Machine-learning estimates, not calculations

| Compound | Space group | System | Method | Remark | (4+/3+) CTL above the VBM [eV] |
|---|---|---|---|---|---|
| bixbyite In2O3 | Ia-3 | La on In's site next to Re on In's site | surrogate HSE06 hybrid DFT | shallow levels aren't counted | 1.29 |